Machine-learning estimates, not calculations

We ran estimated r2SCAN+rVV10 on RhSi (100) [P213]/Si (111) [Fd-3m] (remark: this method failed a lab check: work of separation) and found that its ideal work of separation is 2.59 J/m^2.
We ran estimated r2SCAN+rVV10 on Pm-3m SrMg(100) on P21/m Pt6Si5(001) and found that its ideal work of separation is 3 J/m^2.
When CuZn(110) on N-ended Ta2N(−12−11) (ε-Fe2N structure) is calculated with estimated r2SCAN+rVV10 (remark: this method has passed no lab check, and failed one on pairs that react), the ideal work of separation is 2.64 J/m^2.
We ran estimated r2SCAN+rVV10 on Im-3m W(110) on P63mc Ru7B3(10-10) and found that its ideal work of separation is 5.62 J/m^2.
We ran estimated r2SCAN+rVV10 on Rh2S3 (100) [Pbcn]/FeSi (100) [P213] and found that its ideal work of separation is 2.52 J/m^2.
We ran estimated r2SCAN+rVV10 on TiB (210) [Pnma]/YCo5 (11-21) [P6/mmm] and found that its ideal work of separation is 4.45 J/m^2.
When KPrO2 (10-14) [R-3m]/BaS (100) [Fm-3m] is calculated with estimated r2SCAN+rVV10, the ideal work of separation is 0.39 J/m^2.
We ran estimated r2SCAN+rVV10 on Pmmn Ag3Sn(001) on Pnnm RuSb2(010) (remark: this method failed a lab check: work of separation) and found that its ideal work of separation is 1.39 J/m^2.
When MnAs (10-10) [P63/mmc]/Fe2B (001) [I4/mcm] is calculated with estimated r2SCAN+rVV10, the ideal work of separation is 2.68 J/m^2.
When InF3 (0001) [R-3c]/In6S7 (001) [P21/m] is calculated with estimated r2SCAN+rVV10, the ideal work of separation is 0.41 J/m^2.
We ran estimated r2SCAN+rVV10 on Pt (100) [Fm-3m]/CdTe (110) [F-43m] (remark: this method failed a lab check: work of separation) and found that its ideal work of separation is 2.15 J/m^2.
We ran estimated r2SCAN+rVV10 on Mo3Ge (100) [Pm-3n]/VH2 (111) [Fm-3m] and found that its ideal work of separation is 3.05 J/m^2.
When YGe (001) [Cmcm]/Ta (110) [Im-3m] is calculated with estimated r2SCAN+rVV10, the ideal work of separation is 2.93 J/m^2.
We ran estimated r2SCAN+rVV10 on Nb3B4 (001) [Immm]/MgGeN2 (100) [Pna21] (remark: this method failed a lab check: work of separation) and found that its ideal work of separation is 2.93 J/m^2.
When KCl (100) [Fm-3m]/Rb2PtS2 (001) [Immm] is calculated with estimated r2SCAN+rVV10, the ideal work of separation is 0.29 J/m^2.
We ran estimated r2SCAN+rVV10 on VIr3 (100) [Pm-3m]/ScGe2 (010) [Cmcm] and found that its ideal work of separation is 5.28 J/m^2.
We ran estimated r2SCAN+rVV10 on Pd (111) [Fm-3m]/ZrTe5 (010) [Cmcm] and found that its ideal work of separation is 1.45 J/m^2.
We ran estimated r2SCAN+rVV10 on Cu(111) on MgSiN2(100) (β-NaFeO2 structure) (remark: this method failed its lab check) and found that its ideal work of separation is 1.84 J/m^2.
When ThTe (110) [Pm-3m]/LaPd3 (100) [Pm-3m] is calculated with estimated r2SCAN+rVV10, the ideal work of separation is 2.97 J/m^2.
We ran estimated r2SCAN+rVV10 on Fm-3m Cu(100) on Cmcm La3TaO7(001) (remark: this method failed a lab check: work of separation) and found that its ideal work of separation is 1.07 J/m^2.
When MnSb (10-11) [P63/mmc]/Cu (110) [Fm-3m] is calculated with estimated r2SCAN+rVV10, the ideal work of separation is 2.41 J/m^2.
We ran estimated r2SCAN+rVV10 on Pnnm PtGe2(101) on I4/mmm WSi2(101) and found that its ideal work of separation is 2.65 J/m^2.
We ran estimated r2SCAN+rVV10 on AlNbO4 (001) [C2/m]/CaAgAs (10-10) [P-62m] and found that its ideal work of separation is 0.97 J/m^2.
We ran estimated r2SCAN+rVV10 on Fm-3m Co2MnSn(111) on C2/m TaTe2(20-1) and found that its ideal work of separation is 1.8 J/m^2.
We ran estimated r2SCAN+rVV10 on P4/nmm LaSF(001) on R-3m CuAlO2(01-12) and found that its ideal work of separation is 0.59 J/m^2.
We ran estimated r2SCAN+rVV10 on Al (111) [Fm-3m]/Ta2Se3 (10-1) [P21/m] and found that its ideal work of separation is 0.6 J/m^2.
When VRh3 (100) [Pm-3m]/LaNi2 (111) [Fd-3m] is calculated with estimated r2SCAN+rVV10, the ideal work of separation is 3.31 J/m^2.
We ran estimated r2SCAN+rVV10 on Hf (0001) [P63/mmc]/GeO2 (10-10) [P3121] (remark: this method failed a lab check: work of separation) and found that its ideal work of separation is 4.52 J/m^2.
We ran estimated r2SCAN+rVV10 on Pnna BiTaO4(010) on F-43m AlP(110) and found that its ideal work of separation is 0.95 J/m^2.
We ran estimated r2SCAN+rVV10 on RbErS2 (10-14) [R-3m]/NaBr (110) [Fm-3m] and found that its ideal work of separation is 0.45 J/m^2.
We ran estimated r2SCAN+rVV10 on LiBr (110) [Fm-3m]/BiFeO3 (11-20) [R3c] and found that its ideal work of separation is 1.13 J/m^2.
When Ag3PS4 (100) [Pmn21]/CaO (100) [Fm-3m] is calculated with estimated r2SCAN+rVV10, the ideal work of separation is 0.71 J/m^2.